formula  symmetry  functional  remark  result
interface between Nb6C5 and CdZnTe2(001)  -  ML-r2SCAN with HSE06 band edges  this method failed a lab check  electron barrier 0.7 eV
MnY3O6  Cmc21, no. 36  ML-hybrid DFT (HSE06)  -  electronic permittivity 4.1
Ni(111) on W2B(101) (CuAl2 structure)  -  ML-r2SCAN+rVV10  this method failed a lab check  work of separation 5.0 J/m²
In0.5625Ga0.4375As/AlAs0.5625Sb0.4375, (001) orientation, at the in-plane lattice constant of GaAs  -  ML-HSE06 + SOC  this method failed a lab check  hole barrier from the first layer into the second 0.0 eV